ML-r2SCAN+rVV10 predicts that C₄H₁₄F₅N₂In (No. 72) has a distance to the next conduction band of 0.9 eV.
ML-r2SCAN+rVV10 predicts that NaRb₂Cs₃Cl₆ (No. 12) has a distance to the next conduction band of 1.0 eV.